Estimates for ideal, clean interfaces

{"formula": "Cmcm YGe(111) on I4/mmm In(101)", "xc": "ML-r2SCAN+rVV10", "work of separation (WoS) [J m⁻²]": 1.3}
{"formula": "TiB₂(101̄2)/Zn(0001) interface", "xc": "ML-r2SCAN+rVV10", "work of separation (WoS) [J m⁻²]": 2.6}
{"formula": "K₂O(110)/SiC₂N₄(110) interface", "xc": "ML-r2SCAN+rVV10", "work of separation (WoS) [J m⁻²]": 0.9}
{"formula": "KBr(110)/InGaSb₂(001) [zincblende (100)] interface", "xc": "ML-r2SCAN+rVV10", "work of separation (WoS) [J m⁻²]": 0.4}
{"formula": "AuI(001)/ZnWO₄(010) interface", "xc": "ML-r2SCAN+rVV10", "work of separation (WoS) [J m⁻²]": 0.3}
{"formula": "BaAu₂P₄(001)/trigonal Si₃N₄(101̄0) interface", "xc": "ML-r2SCAN+rVV10", "work of separation (WoS) [J m⁻²]": 1.9}
{"formula": "LaCd(110)/ThOS(001) interface", "xc": "ML-r2SCAN+rVV10", "remark": "this method failed a lab check: work of separation", "work of separation (WoS) [J m⁻²]": 1.2}
{"formula": "Ba₃SnO(110)/SrTa₂O₆(100) interface", "xc": "ML-r2SCAN+rVV10", "remark": "this method failed a lab check: work of separation", "work of separation (WoS) [J m⁻²]": 1.2}
{"formula": "Pb(001)/W₂B(101) (CuAl2 type) interface", "xc": "ML-r2SCAN+rVV10", "remark": "this method has passed no lab check, and failed one on pairs that react", "interfacial cleavage energy [J m⁻²]": 2.2}
{"formula": "MnIr(101)/InPS₄(100) interface", "xc": "ML-r2SCAN+rVV10", "remark": "this method failed a lab check: work of separation", "work of separation (WoS) [J m⁻²]": 1.6}
{"formula": "PtGe(001)/ScB₂(0001) interface", "xc": "ML-r2SCAN+rVV10", "work of separation (WoS) [J m⁻²]": 3.4}
{"formula": "PrCd(100)/Ti₃AlN(100) interface", "xc": "ML-r2SCAN+rVV10", "work of separation (WoS) [J m⁻²]": 2.2}
{"formula": "NiAl(110)/TiO₂(100) (rutile structure) interface", "xc": "ML-r2SCAN+rVV10", "remark": "this method failed a lab check: a work of adhesion's change between two substrates", "interfacial cleavage energy [J m⁻²]": 0.8}
{"formula": "Rh(001)/Ta-ended Ta₂AlC(0001) (211 MAX type) interface", "xc": "ML-r2SCAN+rVV10", "remark": "this method has passed no lab check, and failed one on pairs that react", "interfacial cleavage energy [J m⁻²]": 6.7}
{"formula": "TiB(001)/NiAl(110) interface", "xc": "ML-r2SCAN+rVV10", "work of separation (WoS) [J m⁻²]": 3.5}
{"formula": "BaMoO₃(100)/WC(101̄0) interface", "xc": "ML-r2SCAN+rVV10", "work of separation (WoS) [J m⁻²]": 3.2}